# Surrogate-model predictions

Calculations on a CuMo2Ru5(101) slab (space group P4/mmm, no. 123) with ML-r2SCAN yield a work function φ of 4.50 eV.
With ML-r2SCAN, we obtain for a neutral O monovacancy in FO3TeY (space group P21/m, no. 11) (O-rich) a defect formation enthalpy ΔHf of 3.22 eV.
With ML-r2SCAN, we obtain for AlBi16Pt6Zn (space group P2/m, no. 10) an electron-phonon resistivity at 300 K of 41.7 uOhm cm.
Calculations on I4/m Nb5Se4(110) on P42/mnm RuO2(110) with ML-r2SCAN+rVV10 (remark: this method failed a lab check) yield an ideal work of separation of 1.78 J/m^2.
Calculations on an AsBSeZn(11-20) slab (space group R3m, no. 160) (from the bulk band edges) with ML-r2SCAN yield an ionisation energy of 5.06 eV.
With ML-r2SCAN+rVV10, we obtain for amorphous Zn42Co30Ge28 oxide (remark: a learned potential made the glass) a material density of 5.14 g/cm3.
Calculations on palladium sulfide (space group P42/m, no. 84) with ML-r2SCAN+rVV10 yield a hole eff. mass of 1.36 mₑ.
Calculations on a diphosphorus trisulfide(001) slab (space group P21/m, no. 11) with ML-r2SCAN+D4 yield an ionisation energy of 6.21 eV.
Calculations on a Ge3Mn2(111) slab (space group Fmmm, no. 69) with ML-r2SCAN yield a surface energy of 0.86 J/m^2.
Calculations on In2Ir (space group P4/mmm, no. 123) with ML-PBEsol yield an electron-phonon resistivity at 300 K of 11.4 uOhm cm.
With ML-r2SCAN with HSE06's shift, we obtain for amorphous Ni58P27Hf15 oxide (remark: a learned potential made the glass; this method failed a lab check) a predicted Tauc-plot optical bandgap of 4.96 eV.
With ML-r2SCAN, we obtain for crystalline W3Sc on amorphous ZrO2 (remark: a learned potential made the glass) a work of adhesion Wad for rigid separation of 4.13 J/m^2.
With ML-r2SCAN with HSE06's shift, we obtain for a-Sn25.8Zn4W3.7O66.6 (remark: a learned potential made the glass; this method failed a lab check) a predicted Tauc-plot optical bandgap of 2.86 eV.
Calculations on P on Si's site in Al2Si2O7 (space group C2/c) (in the growth that favours it most) with ML-r2SCAN with HSE06 band edges (remark: further charges may be stable) yield a defect formation energy E^f for a mid-gap Fermi level of 0.45 eV.
Calculations on GeSiSe3 (2L) with ML-r2SCAN+rVV10 (remark: this method failed a lab check) yield a W_sep of 0.281 J/m^2.
With ML-r2SCAN, we obtain for Ta with Ni in solid solution (600 K) a GB segregation free energy of -1.31 eV.